Rough figures, taken from calculations and perturbed at random.

The approximate hybrid DFT (HSE06) value of the E_bind (positive means attraction) for neutral pair from neutral constituents for a calcium atom occupying an yttrium lattice site neighboring a silicon atom occupying an yttrium lattice site in cubic yttrium oxide is 4.80 eV.
Note on a silicon atom occupying a gallium lattice site neighboring hydrogen in an interstitial position in zinc-blende gallium phosphide (No. 216): E_bind (positive means attraction) for neutral pair from neutral constituents with approximate hybrid DFT (HSE06) is 2.09 eV.
Result for a chlorine atom occupying a tellurium lattice site neighboring the tellurium vacancy in sphalerite-type cadmium telluride (remark: the host may rearrange around Cl_Te–v_Te(+1)), approximate hybrid DFT (HSE06) level, E_bind (positive means attraction) for neutral pair from neutral constituents: 0.0 eV.
At the approximate hybrid DFT (HSE06) level, the E_bind (positive means attraction) for neutral pair from neutral constituents for a beryllium atom occupying a silicon lattice site neighboring a titanium atom occupying a silicon lattice site in 4H-silicon carbide is about -0.2 eV.
Within approximate hybrid DFT (HSE06), the E_bind (positive means attraction) for neutral pair from neutral constituents for Si on Al's site next to Zn on Al's site in alpha-Al2O3 (R-3c) comes to 6.8 eV.
The E_bind (positive means attraction) for neutral pair from neutral constituents that approximate hybrid DFT (HSE06) assigns to a tellurium atom occupying an arsenic lattice site neighboring a zinc atom occupying a gallium lattice site in CuAu-type In₀.₅Ga₀.₅As (ordered alloy structure) is 0.43 eV.
For the E_bind (positive means attraction) for neutral pair from neutral constituents for a silicon atom occupying a zirconium lattice site neighboring a silicon atom occupying a zirconium lattice site in monoclinic zirconia (No. 14), the approximate hybrid DFT (HSE06) value is 1.2 eV.
We consider a magnesium atom occupying an aluminum lattice site neighboring a silicon atom occupying an aluminum lattice site in alpha-alumina, for which the approximate hybrid DFT (HSE06) E_bind (positive means attraction) for neutral pair from neutral constituents is about 7.62 eV.
